Predictions of a model fitted to DFT for known or invented materials.

In10Ag7Bi (space group I4/mmm) by ML-r²SCAN → hydrostatic bulk modulus 59 GPa